Surrogate-model predictions

According to ML-predicted hybrid DFT (HSE06), the Cl–Ti complex (ClN–TiAl) in AlN (aluminum nitride) has a binding energy E$_b$ (energy released on pairing) for neutral defects of 1.46 eV.
At the ML-estimated hybrid DFT (HSE06) level, the Cd–Cl complex (CdGa–ClO) in beta-gallium oxide shows a binding energy E$_b$ (energy released on pairing) for Fermi energy at mid-gap of 0.7 eV.
At the ML-predicted hybrid DFT (HSE06) level, the Co–Cr complex (Co$_{Si}$–Cr$_{i}$) in 4H-silicon carbide (remark: shallow levels aren't counted) shows a (2+/+) level relative to the valence band maximum of 0.08 eV.
According to surrogate hybrid DFT (HSE06), interstitial C next to interstitial Li in diamond cubic Si (Fd-3m) (remark: shallow levels aren't counted) has a (+/0) level's depth below the conduction band minimum of 0.62 eV.
According to ML-hybrid DFT (HSE06), the Lu–Hf complex (Lu$_{Hf}$–Hf$_{i}$) in monoclinic hafnium oxide (P2$_1$/c) has a binding energy E$_b$ (energy released on pairing) for (Lu$_{Hf}$-Hf$_{i}$)′′ formed from Lu$_{Hf}$′ + Hf$_{i}$′ of 0.12 eV.
At the ML-estimated DFT (r2SCAN) level, Fe migration by the interstitial mechanism in GaAs (F-43m) (zinc-blende, charge 0) shows a migration barrier of 0.54 eV.
At the estimated hybrid DFT (HSE06) level, the Si–Mn complex (Si$_{Ge}$–Mn$_{i}$) in Ge (germanium) shows a binding energy E$_b$ (energy released on pairing) for Fermi energy at the valence band edge of 0.04 eV.
According to ML-hybrid DFT (HSE06), the In–Cr complex (In$_{Ga}$–Cr$_{i}$) in GaN (gallium nitride) (remark: shallow levels aren't counted) has a (2+/+) level relative to the valence band maximum of 1.66 eV.
At the surrogate hybrid DFT (HSE06) level, the F–Na complex (FO–NaIn) in monoclinic InGaZnO$_4$ (IGZO) (P2/m) (long-range-ordered alloy) shows a binding energy E$_b$ (energy released on pairing) for Fermi energy at mid-gap of 1.19 eV.
According to ML-estimated hybrid DFT (HSE06), Se migration by the interstitial mechanism in Y2O3 (Ia-3) (bixbyite, charge +2) has a migration barrier of 1.64 eV.
At the ML-predicted DFT (r2SCAN) level, Mo hopping between interstitial positions in rutile tin dioxide (P4$_2$/mnm) (charge state +6) shows a migration barrier of 1.36 eV.
At the surrogate hybrid DFT (HSE06) level, the Ni–P complex (NiSi–PZr) in zircon-type ZrSiO$_4$ shows a binding energy E$_b$ (energy released on pairing) for (Ni$_{Si}$-P$_{Zr}$)$^{×}$ formed from Ni$_{Si}$′ + P$_{Zr}^{•}$ of 1.14 eV.
At the ML-predicted hybrid DFT (HSE06) level, the Ag–Al complex (AgGe–AlGe) in rutile germanium dioxide shows a binding energy E$_b$ (energy released on pairing) for (Ag$_{Ge}$-Al$_{Ge}$)$^{×}$ formed from Ag$_{Ge}^{•}$ + Al$_{Ge}$′ of 0.74 eV.
According to ML-predicted DFT (r2SCAN), migration of the Zr$_{Ta}$–V$_{Ta}$ pair in rock-salt tantalum carbide (Fm$\bar{3}$m) has a migration barrier of 5.11 eV.
At the estimated hybrid DFT (HSE06) level, the C–Zr complex (CB–ZrB) in h-boron nitride shows a binding energy E$_b$ (energy released on pairing) for (C$_{B}$-Zr$_{B}$)$^{•}$ formed from C$_{B}^{×}$ + Zr$_{B}^{•}$ of 0.86 eV.
At the surrogate hybrid DFT (HSE06) level, Sn on Al's site next to interstitial O in alpha-Al2O3 (R-3c) shows a binding energy E$_b$ (energy released on pairing) for (Sn$_{Al}$-O$_{i}$)′′′ formed from Sn$_{Al}$′ + O$_{i}$′′ of 0.12 eV.